# Estimates from a network trained on simulations (not calculations)

Formula & Symmetry & Method & d ln M/d ln V \\
\hline
orthorhombic EuAgIrO$_4$ & Pbcm, #57 & ML-r2SCAN & 0.1 \\